a-ZrO2 with a BaCo metal gate by ML-r2SCAN meta-GGA (remark: a learned potential made the glass; this method failed a lab check) → effective work function 3.53 eV
Pd3Sr on amorphous ZrO2 by ML-r2SCAN meta-GGA (remark: a learned potential made the glass; this method failed a lab check) → effective work function 4.06 eV
Mn3Ta on amorphous ZrO2 with 4.5 O/nm² between them by ML-r2SCAN meta-GGA (remark: a learned potential made the glass; this method failed a lab check) → effective work function 4.20 eV
a-HfSiO4 with a NiPd metal gate by ML-r2SCAN meta-GGA (remark: a learned potential made the glass; this method failed a lab check) → effective work function 4.86 eV